Surrogate-model predictions

Q: What does ML-estimated HSE06 give for substitutional In on the Zr site paired with one Mn atom in an interstitial position at nearest-neighbour distance in monoclinic ZrO2 (P21/c)?
A: The fixed-charge binding energy for In_Zr(-1) + Mn_i(+3) → In_Zr–Mn_i(+2) is 1.05 eV.

Task: estimate the estimated HSE06 result for an empty O lattice site and a single Ta atom replacing Ga side by side in monoclinic Ga2O3 (remark: shallow levels aren't counted).
Answer: E(+1/0) − E_VBM 3.66 eV

Q: What does ML-estimated DFT-HSE06 give for a Ca dopant on a B site neighboring the vanadium interstitial in zinc-blende BAs (remark: shallow levels aren't counted)?
A: The (+/0) defect level below the bottom of the conduction band is 1.6 eV.

Q: What does ML-estimated HSE06 give for the Na_i defect and one Cl atom in an interstitial position on neighbouring sites in silicon (remark: shallow levels aren't counted)?
A: The +2/+1 level, VBM-referenced is 0.7 eV.

Q: What does ML-predicted HSE06 give for a complex of an extra, interstitial Cr atom and a H interstitial in alpha-quartz GeO2?
A: The neutral complex dissociation energy is 1.7 eV.

Task: estimate the ML-HSE06 result for the first-neighbour pair formed by Zn occupying one Ga site and Y at a site normally held by Ga in wurtzite GaN (P63mc) (remark: shallow levels aren't counted).
Answer: energy of the 0/-1 transition above the valence band top 0.4 eV

Q: What does ML-HSE06 give for Li occupying one Zn site next to C on the Zn sublattice in wurtzite ZnO?
A: The binding energy (positive if they attract) (C_Zn(+2) + Li_Zn(-1) → C_Zn–Li_Zn(+1)) is 1.33 eV.

Task: estimate the estimated HSE06 result for Mg on the Al sublattice in the first coordination shell of a single Co interstitial in wurtzite AlN.
Answer: association energy for Mg_Al(0) + Co_i(+2) → Mg_Al–Co_i(+2) 1.47 eV

Q: What does estimated HSE06 give for S on the N site beside Ge substituting for Si in beta-Si3N4?
A: The neutral complex dissociation energy is 0.78 eV.

Q: What does estimated HSE06 give for a Sc_Hf substitution paired with a Mn atom at an interstitial site in o-HfO2 (Pca21) (remark: shallow levels aren't counted)?
A: The (+1/0) level measured from the valence band maximum is 3.07 eV.

Q: What does ML-HSE06 give for Sb on C's site next to interstitial Ni in 4H-SiC?
A: The binding energy for E_F pinned at mid-gap is 0.27 eV.

Q: What does estimated HSE06 give for one Sr atom in place of a host La atom and a single Cl atom replacing O side by side in hexagonal La2O3 (remark: shallow levels aren't counted)?
A: The transition level for -1/-2 relative to the VBM is 5.23 eV.

Q: What does ML-r2SCAN give for Ag_Ir + V_Ir complex in Ir (fcc)?
A: The migration barrier is 2.5 eV.

Task: estimate the ML-estimated HSE06 result for the first-neighbour pair formed by a single Te atom replacing O and Mg at a site normally held by Ti in rutile TiO2.
Answer: binding energy of the complex formed via Mg_Ti(-2) + Te_O(+6) → Mg_Ti–Te_O(+4) 1.28 eV

Task: estimate the ML-estimated HSE06 result for a complex of C substituting for Sc and a Cu_i interstitial in bixbyite Sc2O3.
Answer: binding energy (positive if they attract) (C_Sc(+1) + Cu_i(+2) → C_Sc–Cu_i(+3)) 0.89 eV

Task: estimate the ML-estimated HSE06 result for one Cu atom in an interstitial position paired with N occupying one O site at nearest-neighbour distance in alpha-quartz SiO2 (P3221).
Answer: binding energy (positive if they attract) (N_O(-1) + Cu_i(+1) → N_O–Cu_i(0)) 2.01 eV